Q: What does ML-r2SCAN give for CuMg₂Mn₁₀Ru₁₂Ta₅ in Pmmm?
A: The imaginary permittivity ε″ at 633 nm is 29.8.

Task: estimate the ML-r2SCAN result for Pb₂PtSn₄Y in I4/m.
Answer: imaginary permittivity ε″ at 633 nm 29.4